Estimated by a model fitted to DFT

V(110) on 4H-structured SiC(11−20) by ML-predicted r2SCAN+rVV10 (remark: this method failed its lab check) → work of separation 4.71 J/m²
R-3m KErS2(10-11) on P-3m1 Er2O2Se(01-11) by ML-predicted r2SCAN+rVV10 → work of separation 0.62 J/m²
VN(100) grown on TlInSe2(211) by ML-predicted r2SCAN+rVV10 (remark: this method failed a lab check: work of separation) → work of separation 0.71 J/m²
TaN(10-11) [P-6m2] grown on LiZnN(110) by ML-predicted r2SCAN+rVV10 (remark: this method failed a lab check: work of separation) → work of separation 3.47 J/m²
Ir(001) on Ta-terminated Ta2N(0001) by ML-predicted r2SCAN+rVV10 (remark: this method has passed no lab check, and failed one on pairs that react) → work of separation 7.61 J/m²
Fm-3m Ni(110) on Pm-3n V3Sb(110) by ML-predicted r2SCAN+rVV10 → work of separation 5.39 J/m²
WC(10-11) grown on Mg2Si(111) by ML-predicted r2SCAN+rVV10 (remark: this method failed a lab check: work of separation) → work of separation 2.61 J/m²
CuSe2(101) grown on cubic GaN(100) by ML-predicted r2SCAN+rVV10 (remark: this method failed a lab check: work of separation) → work of separation 2.35 J/m²
Ta2Te3(20-1) grown on Mo2C(010) by ML-predicted r2SCAN+rVV10 → work of separation 1.67 J/m²
Ta(110) on MoC(10−10) by ML-predicted r2SCAN+rVV10 (remark: this method has passed no lab check, and failed one on pairs that react) → work of separation 6.34 J/m²
LaPt2(111) grown on ScRh3(111) by ML-predicted r2SCAN+rVV10 → work of separation 3.78 J/m²
ZnGeP2(101) grown on CdF2(110) by ML-predicted r2SCAN+rVV10 → work of separation 1.04 J/m²
I4/mmm Bi2O2Se(112) on I4/mmm K2MgH4(001) by ML-predicted r2SCAN+rVV10 → work of separation 0.45 J/m²
ZrSi2(001) grown on InSbS3(001) by ML-predicted r2SCAN+rVV10 (remark: this method failed a lab check: work of separation) → work of separation 0.9 J/m²
LiGa(110) grown on PdGa(110) by ML-predicted r2SCAN+rVV10 → work of separation 2.14 J/m²
Ni(001) on WSi2(110) by ML-predicted r2SCAN+rVV10 (remark: this method has passed no lab check, and failed one on pairs that react) → work of separation 4.69 J/m²
Pnma NiGe(001) on Pmc21 AlGaN2(100) [wurtzite (11-20)] by ML-predicted r2SCAN+rVV10 (remark: this method failed a lab check: work of separation) → work of separation 1.98 J/m²
CoB(110) grown on HoTe(100) by ML-predicted r2SCAN+rVV10 → work of separation 2.3 J/m²
Pt(001) on Ga2O3(0001) (corundum structure) by ML-predicted r2SCAN+rVV10 (remark: this method failed a lab check: a work of adhesion's change between two substrates) → work of separation 1.34 J/m²
BaZnO2(10-10) grown on ZnSnAs2(101) by ML-predicted r2SCAN+rVV10 → work of separation 0.91 J/m²
LaCu2(10-11) grown on NdSF(001) by ML-predicted r2SCAN+rVV10 (remark: this method failed a lab check: work of separation) → work of separation 1.44 J/m²
cubic GaN(100) grown on Sr4P2O(110) by ML-predicted r2SCAN+rVV10 → work of separation 2.28 J/m²
Sn(100) grown on Cu(100) by ML-predicted r2SCAN+rVV10 → work of separation 2.06 J/m²
P6/mmm SrPd5(10-10) on Fm-3m PbSe(100) by ML-predicted r2SCAN+rVV10 (remark: this method failed a lab check: work of separation) → work of separation 1.75 J/m²